Properties predicted by machine learning (not simulated directly).

Crystal  Symmetry  System  Theory  Migration barrier [eV]
InYO3  Pnma  In migration by the vacancy mechanism, charge: 3, path: the easiest  ML-r2SCAN on a learned potential's paths  1.98
GaCu₂C  P6₃/mmc, hexagonal  Ga diffusion via vacancies, path: the easiest  ML-r2SCAN on a learned potential's paths  0.56
V₂Gd₂O₇  Fd3̄m, cubic  O diffusion via vacancies, ion charge: -2, path: the easiest  ML-r2SCAN on a learned potential's paths  0.32
zinc tetraphosphide  P2₁/c, monoclinic  Znᵢ migration, ion charge: 2, path: the easiest  ML-HSE06 on a learned potential's paths  0.55
MnSi2  P6222  Si migration by the interstitial mechanism, path: the easiest  ML-r2SCAN on a learned potential's paths  0.76
Nb₃Si₂  P4/mbm, tetragonal  Si diffusion via vacancies, path: the easiest  ML-r2SCAN on a learned potential's paths  1.13
Sr7SnP6  Ibam  Sr migration by the vacancy mechanism, charge: 3, path: the easiest  ML-HSE06 on a learned potential's paths  0.75
Sr₂C  R3̄m, rhombohedral  Srᵢ migration, path: the easiest  ML-r2SCAN+rVV10 on a learned potential's paths  0.27
YCaRb₃F₈  I4₁/amd, tetragonal  Fᵢ migration, ion charge: -1, path: the easiest  ML-r2SCAN on a learned potential's paths  0.34
InLa₁₆S₉N₁₁  P1, triclinic  N diffusion via vacancies, ion charge: -3, path: the easiest  ML-HSE06 on a learned potential's paths  1.49
CaGeAs₂  I4̄2d, tetragonal  Ca diffusion via vacancies, ion charge: 2, path: the easiest  ML-r2SCAN on a learned potential's paths  0.54
calcium molybdenum oxide  I4₁/a, tetragonal  Caᵢ migration, ion charge: 2, path: the easiest  ML-r2SCAN on a learned potential's paths  0.49
RhCo₃Si₈  Pm3̄m, cubic  Siᵢ migration, path: the easiest  ML-r2SCAN on a learned potential's paths  1.46
Nb₃Dy₂Si₄  P2₁/c, monoclinic  Dy diffusion via vacancies, path: the easiest  ML-r2SCAN on a learned potential's paths  2.36
Cu₃B₅O₉  P2₁2₁2₁, orthorhombic  B diffusion via vacancies, ion charge: 2, path: the easiest  ML-r2SCAN on a learned potential's paths  1.61
VFr₂Se₂S  C2/m, monoclinic  Se diffusion via vacancies, ion charge: 1, path: the easiest  ML-HSE06 on a learned potential's paths  0.74
RhMn₃  Pm3̄m, cubic  Mn diffusion via vacancies, path: the easiest  ML-r2SCAN on a learned potential's paths  0.82
SrSiTeO₆  P312, trigonal  Si diffusion via vacancies, ion charge: 2, path: the easiest  ML-r2SCAN on a learned potential's paths  2.58
SnS  Pnma  S migration by the vacancy mechanism, charge: -2, path: the easiest  ML-HSE06 on a learned potential's paths  0.63
Hf₂Ti₂H₁₄C₁₅O₁₃  C2/m, monoclinic  O diffusion via vacancies, ion charge: -2, path: the easiest  ML-HSE06 on a learned potential's paths  1.22
Sr2TiHfO6  P21/c  Sr migration by the vacancy mechanism, charge: 2, path: the easiest  ML-r2SCAN+U on a learned potential's paths  3.61
PdLu₂BaO₅  Pnma, orthorhombic  Pd diffusion via vacancies, ion charge: 2, path: the easiest  ML-HSE06 on a learned potential's paths  2.23
VCr3C3N  P-6m2  N migration by the vacancy mechanism, path: the easiest  ML-r2SCAN on a learned potential's paths  4.03
UScPb₂S₆  P2₁/c, monoclinic  Pb diffusion via vacancies, ion charge: 1, path: the easiest  ML-HSE06 on a learned potential's paths  1.45
P-phase copper(I) tetrathiomolybdate  -  Sᵢ migration, path: the easiest  ML-r2SCAN+rVV10 on a learned potential's paths  0.71
Na2NbIO7  Imma  I migration by the interstitial mechanism, charge: 2, path: the easiest  ML-r2SCAN on a learned potential's paths  1.01
RhBiS₂  R3̄m, rhombohedral  Sᵢ migration, path: the easiest  ML-r2SCAN on a learned potential's paths  0.62
indium orthovanadate  C2/m, monoclinic  In diffusion via vacancies, ion charge: 3, path: the easiest  ML-HSE06 on a learned potential's paths  1.41
K2RuONI5  Pnma  K migration by the vacancy mechanism, charge: 1, path: the easiest  ML-r2SCAN+rVV10 on a learned potential's paths  0.59
In₂BaTe₄  I4̄, tetragonal  Ba diffusion via vacancies, ion charge: 2, path: the easiest  ML-r2SCAN+rVV10 on a learned potential's paths  1.39
dilithium selenide  Fm3̄m, cubic  Liᵢ migration, ion charge: 1, path: the easiest  ML-HSE06 on a learned potential's paths  0.49
Rh₇La₂  R3̄m, rhombohedral  Rhᵢ migration, path: the easiest  ML-r2SCAN on a learned potential's paths  0.79